Machine-learning estimates, not calculations

A defect pair of Si incorporated on the W sublattice and As incorporated on the W sublattice in tungstenite (tungsten disulfide) in P6_3/mmc, no. 194 was studied in ML-HSE06 (remark: shallow levels aren't counted), where its transition level above valence band (-1/-2) equals 0.82 eV.